| Formula | Symmetry | Case | Functional | Result |
|---|---|---|---|---|
| In$_{2}$TeS$_{5}$ | P3m1 | temperature: 300 | ML-r²SCAN+rVV10 | mean lattice thermal conductivity with one isotope of each element at 300 K by the Boltzmann equation in r2SCAN 2.10 W/(m K) |
| In2GeSe | I-42d | - | ML-r²SCAN+rVV10 | mean lattice thermal conductivity with one isotope of each element at 300 K by the Boltzmann equation in r2SCAN 6.3 W/(m K) |
| HfZr$_{3}$Fe$_{4}$Cl$_{7}$F$_{21}$ | C2/c | evaluated at temperature T = 300 K | ML-r²SCAN+U | isotopically pure lattice thermal conductivity 1.42 W/(m K) |
| TaSb$_{3}$O$_{8}$ | Pc | temperature: 300 | ML-DFT-r2SCAN | mean lattice thermal conductivity with one isotope of each element at 300 K by the Boltzmann equation in r2SCAN 3.04 W/(m K) |